Mg12V2Te8Ir10Ru3 [P4mm]
functional: ML-r2SCAN
shear modulus: 67 GPa